Machine-learning estimates, not calculations

| Formula | Functional | Remark | Work of separation [J/m^2] |
|---|---|---|---|
| La(111) on Ti-ended Ti2SnC(0001) (211 MAX structure) | ML-r2SCAN+rVV10 | this method has passed no lab check, and failed one on pairs that react | 2.68 |